Properties predicted by machine learning for possibly hypothetical materials (not first-principles results)

We ran ML-DFT-HSE06 on YSI [Pmmn] and found that its predicted SOC-corrected band gap is 3.37 eV.
When cubic Ni₂₅Nb₄ [No. 217] is calculated with ML-DFT-r2SCAN, the μ_0M is 0.259 T.
When monoclinic TiAl₂MgN₄ [No. 7] is calculated with ML-r²SCAN, of the electrons alone, at long wavelengths, the refractive index n is 2.26.
When triclinic C₃₈H₃₀Mo₂O₂ [No. 2] is calculated with ML-r²SCAN+rVV10 shifted to the HSE06 gap, the Abbe number is 10.5.